# Approximate values from a learned model for real and hypothetical materials (not calculations)

When FePtSi₂ (space group P2₁/m) is calculated with ML-DFT-r2SCAN, the modulus of rigidity (G) is 97 GPa.
We ran ML-DFT-r2SCAN on Li₄PdSnO₆ (space group C2) and found that its modulus of rigidity (G) is 61 GPa.
When AmScSb (space group I4/mmm) is calculated with ML-DFT-r2SCAN, the modulus of rigidity (G) is 34.9 GPa.
We ran ML-DFT-r2SCAN on Pd₃Pt₂Cu₄ (space group C2/m) and found that its modulus of rigidity (G) is 56 GPa.
We ran ML-DFT-r2SCAN on Cu₁₅Al₄Sn (space group P4/mmm) and found that its modulus of rigidity (G) is 51 GPa.
When Sr₂CaSi₂ (space group Immm) is calculated with ML-DFT-PBEsol, the modulus of rigidity (G) is 26.2 GPa.
We ran ML-DFT-r2SCAN on chekhovichite (Bi₂Te₂O₅(TeO₃)₂) and found that its modulus of rigidity (G) is 25.4 GPa.
We ran ML-DFT-r2SCAN on InTi₃N₅ (space group P3̄1m) and found that its modulus of rigidity (G) is 98 GPa.